glassy Ge35Sb32Te26Se7 (at.%); ML-r²SCAN+rVV10 (remark: a learned potential made the glass); formation energy relative to the pure elements 0.08 eV atom⁻¹
glassy Si63N37; ML-DFT-r2SCAN (remark: a learned potential made the glass); formation energy relative to the pure elements -0.48 eV atom⁻¹
glassy Ge13Si21As10Te56 (at.%); ML-r²SCAN+rVV10 (remark: a learned potential made the glass); formation energy relative to the pure elements 0.05 eV atom⁻¹
amorphous Hf57Sc28La15 oxynitride with 8% N; ML-r²SCAN+rVV10 (remark: a learned potential made the glass); formation energy relative to the pure elements -3.60 eV atom⁻¹